Q: What does ML-DFT-r2SCAN give for LiNbO3 in R3c?
A: The I_IR of the strongest band is 2044 km/mol.